compound  space group  system  functional  remark  result
a-SiO2/a-HfO2 (oxide layer: 50% Ac + 50% Sc)  -  -  ML-r²SCAN  a learned potential made the glass; this method failed a lab check; the HfO2 is largely crystalline  Vt shift -0.413 V
(0001) trigonal Mg4V2O9 surface  P-3c1  from the bulk band edges  ML-r²SCAN+U  -  ionisation energy 5.65 eV
amorphous InPO4 in contact with monolayer WSe2  -  -  ML-r²SCAN with hybrid band edges  a learned potential made the glass; this method failed a lab check  ΔEc (barrier for electrons) -0.20 eV
triclinic Ta2Se3S6  P-1  -  ML-HSE06  -  predicted band-gap energy 1.17 eV
hexagonal Sr6GaN5  P6_3/mcm  point defect H_i  ML-DD-RSH-CAM  further charges may be stable  (1+/0) charge transition level above the VBM 1.80 eV
Ti3In electrode on amorphous HfSiO4  -  -  ML-r²SCAN  a learned potential made the glass  W_sep (unrelaxed) 1.57 J/m²
(101) tetragonal La2CrO6 surface  I-42m  from the bulk band edges  ML-HSE06  -  ionisation energy 6.70 eV
orthorhombic Sc3Ga2Ag3Te7Se2  Pnma  -  ML-r²SCANh  without LO-TO splitting  top zone-centre optical mode 272 cm^-1